Estimates for ideal, clean interfaces

a cubic Fe₃Al(100)/orthorhombic ZrSi₂(010) stack was studied in estimated r2SCAN+rVV10, where its work per unit area to separate the interface into two free surfaces equals 4.49 J m⁻².